Estimates, from a fitted model

ML-estimated energy gap [electronvolts]:
K₂Ba₀.₉₅Sr₀.₀₅Si₃Se₈, 2.94
O₂Ti₀.₉₄V₀.₀₆, 3.08
aluminum indium phosphide Al₀.₄₆In₀.₅₄P, 2.30
iron strontium sulfide Fe₂SrS₄, 0.73
Cs3In3Si7Se20, 2.40
Ge2Pb3O7, 3.34
Fm3̄m In₀.₄Y₀.₆O₁.₄H₀.₂, 3.53
Cs₃Bi₁.₁Sb₀.₉Br₉, 2.39
Nd0.95Ce0.05NbO4, 4.73
Sr2SiSe4, 2.94
Ba2 Ga2 O11 Te2, 3.99
Ag7 Li4 Nb3 O22 Sb6, 2.63
strontium molybdenum oxide Sr₂MoO₅, 3.51
P3₁21 CsN₀.₈P₀.₂O₂, 3.85
Cl3 O6 S1 Y3, 5.91
Li₀.₂₅K₀.₇₅ZrCuS₃, 1.47
Ga0.77In0.23P, 2.23
Ga3 Sb1 Te3, 0.81
Cs0.98K0.02YbS2, 2.81
potassium strontium tantalum oxide KSr₃TaO₆, 4.53
N6 O1 Os2 Sr6, 0.49
C2 N2 S2 Zn1, 4.17
potassium praseodymium copper sulfide KPr₂CuS₄, 1.85
Ba3 Cd1 K3 P3 S13, 3.62